- Zn2VN3 (Cmc21), Er on Zn's site: ML-r2SCAN with HSE06 band edges (remark: further charges may be stable; 4f levels left out) transition level above valence band (+1/0) 2.24 eV
- GeSe2O6 (Pa-3, No. 205), N_O defect: ML-r2SCAN with HSE06 band edges (remark: further charges may be stable) transition level above valence band (+1/0) 1.43 eV
- Ta2Ba4O9 (P63/m, No. 176), Ti_Ta defect: ML-r2SCAN with HSE06 band edges (remark: further charges may be stable) transition level above valence band (+1/0) 1.33 eV
- C18H42N4O4 (P-1, No. 2), O_i defect: ML-r2SCAN with HSE06 band edges (remark: further charges may be stable) transition level above valence band (+1/0) 0.79 eV
- Sr2SiO4 (Pnma), interstitial O: ML-r2SCAN with HSE06 band edges (remark: further charges may be stable) transition level above valence band (+1/0) 0.86 eV
- Al2GaAs3 (Cc, No. 9), Si_Al defect: ML-DD-RSH-CAM (remark: further charges may be stable) transition level above valence band (+1/0) 2.17 eV
- CoBi3O6 (Cmc21, No. 36), W_Bi defect: ML-r2SCAN with HSE06 band edges (remark: further charges may be stable) transition level above valence band (+1/0) 2.21 eV
- strontium vanadate fluorapatite (SVAP), H_i defect: ML-hybrid DFT (HSE06) (remark: further charges may be stable) transition level above valence band (+1/0) 3.81 eV